Estimates, from a fitted model

# ML-estimated band gap [electron volts]; ML-estimated atomic volume [Å³]
LiMg4B3O9: 6.8 9.2
monoclinic Sr6BiB3S12 (No. 14): 2.4 24
Ge0.08TePb0.92: 0.30 33
Ge1.9Sn0.1Sb2Se5: 1.0 25
Ba2Li4Ge2MoS10: 2.3 22
RbHo2Zn1.2Cu1.8S5: 2.1 21
Ga0.81Cu1.19Se2.01: 1.3 22
MgAl2V4Se4O22: 2.6 12.7
Ga0.832In0.168As0.15Sb0.85: 0.58 28
Se3ZnZr: 1.3 24
Li0.1Zn0.5Ge1.9Ga0.5N3: 3.1 12.3
CeYSe3: 1.2 26
monoclinic V4Li2O11 (No. 12): 2.1 11.6
Na11H3Si2S3Se5: 3.0 22
CeAg0.2K0.8Se4: 1.4 29
Cd0.99Y0.01O: 2.5 13.0
tetragonal ZnSb2Si (No. 122): 1.2 27
NbFeSb0.25P0.75 (F-43m): 0.53 14.4
YZnAsS: 1.6 22
Ag3SbSe4: 0.71 26
orthorhombic Cs2VAgTe4 (No. 70): 0.9 39
Ge0.95Pb0.05: 0.45 23
Ca4AlAs5Zn2: 1.4 23
Na2Si2Hg3O8: 3.3 13.6